Machine-learning estimates, not calculations

ML-estimated r²SCAN+rVV10 gives Fm-3m Au(111) on Pm-3n Nb3Pt(111) a work of separation W_sep of 3.6 J m-2. ML-estimated r²SCAN+rVV10 predicts that the TaC(100)/Na2S(111) interface (remark: this method failed a lab check: work of separation) has a work of separation W_sep of 0.4 J m-2. ML-estimated r²SCAN+rVV10 predicts that Pm-3m Ni3Si(110) on Fm-3m ScSe(100) has a work of separation W_sep of 2.5 J m-2. ML-estimated r²SCAN+rVV10 predicts that the Ir(111)/Al-terminated AlB2(0001) interface (remark: this method has passed no lab check, and failed one on pairs that react) has a work of separation W_sep of 5.1 J m-2. ML-estimated r²SCAN+rVV10 predicts that the SrS2(112)/Bi2O2Se(103) interface has a work of separation W_sep of 0.8 J m-2. ML-estimated r²SCAN+rVV10 predicts that P-3m1 BaMg2Sb2(0001) on P-1 In4Sn3O12(001) has a work of separation W_sep of 2.2 J m-2. ML-estimated r²SCAN+rVV10 gives the Zr(0001)/Ag(110) interface a work of separation W_sep of 2.9 J m-2. ML-estimated r²SCAN+rVV10 predicts that the Li(110)/Sr4As2O(001) interface (remark: this method failed a lab check: work of separation) has a work of separation W_sep of 0.7 J m-2. ML-estimated r²SCAN+rVV10 gives the Hf3Si2(111)/body-centered cubic W(110) interface a work of separation W_sep of 4.7 J m-2. ML-estimated r²SCAN+rVV10 gives the Nb2GaC(10-10)/SnTe(110) interface (remark: this method failed a lab check: work of separation) a work of separation W_sep of 1.3 J m-2. ML-estimated r²SCAN+rVV10 predicts that the ZrMo2(111)/Nb(111) interface has a work of separation W_sep of 5.1 J m-2. ML-estimated r²SCAN+rVV10 gives the Pb(111)/Mo-terminated SrMoO3(001) interface (remark: this method has passed no lab check, and failed one on pairs that react) a work of separation W_sep of 1 J m-2. ML-estimated r²SCAN+rVV10 predicts that the B13C2(01-12)/Hf5Si3(10-10) interface has a work of separation W_sep of 4.8 J m-2. ML-estimated r²SCAN+rVV10 predicts that the NiSb(10-10)/V3B2(110) interface has a work of separation W_sep of 3 J m-2. ML-estimated r²SCAN+rVV10 gives the TiN(100)/CuAlTe2(001) interface (remark: this method failed a lab check: work of separation) a work of separation W_sep of 0.6 J m-2. ML-estimated r²SCAN+rVV10 predicts that the NdMg2(100)/HfN(100) interface has a work of separation W_sep of 1.9 J m-2. ML-estimated r²SCAN+rVV10 gives the La2BiO2(103)/ZrIr3(110) interface a work of separation W_sep of 2.3 J m-2. ML-estimated r²SCAN+rVV10 gives the Mo3Ga(111)/AuZn(111) interface a work of separation W_sep of 3.4 J m-2. ML-estimated r²SCAN+rVV10 predicts that the Ni2Ge(100)/Mo3Ga(110) interface has a work of separation W_sep of 4.2 J m-2. ML-estimated r²SCAN+rVV10 gives the HoRh(110)/AgSbF6(110) interface (remark: this method failed a lab check: work of separation) a work of separation W_sep of 3.8 J m-2. ML-estimated r²SCAN+rVV10 gives the monoclinic MoO2(10-1)/CuInTe2(110) interface (remark: this method failed a lab check: work of separation) a work of separation W_sep of 0.5 J m-2. ML-estimated r²SCAN+rVV10 predicts that the YGe(111)/TaS2(0001) interface has a work of separation W_sep of 1.5 J m-2. ML-estimated r²SCAN+rVV10 predicts that the Au(111)/Cu3Al(100) interface has a work of separation W_sep of 2.9 J m-2. ML-estimated r²SCAN+rVV10 predicts that the Dy2O2Te(102)/BaO2(001) interface has a work of separation W_sep of 0.8 J m-2. ML-estimated r²SCAN+rVV10 predicts that the V3Sb(110)/BaSnO3(110) interface (remark: this method failed a lab check: work of separation) has a work of separation W_sep of 3.9 J m-2. ML-estimated r²SCAN+rVV10 gives the Cu15Si4(110)/ZrTe5(021) interface a work of separation W_sep of 1.4 J m-2. ML-estimated r²SCAN+rVV10 gives the TiTe2(0001)/MgCu2(111) interface a work of separation W_sep of 1.2 J m-2. ML-estimated r²SCAN+rVV10 predicts that the YAg(110)/YRh2(111) interface has a work of separation W_sep of 2.8 J m-2. ML-estimated r²SCAN+rVV10 predicts that the Tm(10-11)/V3S(110) interface has a work of separation W_sep of 2.9 J m-2. ML-estimated r²SCAN+rVV10 gives the TmAu(100)/Bi2Ir2O7(100) interface a work of separation W_sep of 4.3 J m-2. ML-estimated r²SCAN+rVV10 predicts that the Ta(110)/VN(001) interface (remark: this method has passed no lab check, and failed one on pairs that react) has a work of separation W_sep of 3.3 J m-2. ML-estimated r²SCAN+rVV10 gives the Bi2Ir2O7(100)/ZrSi(010) interface a work of separation W_sep of 2 J m-2.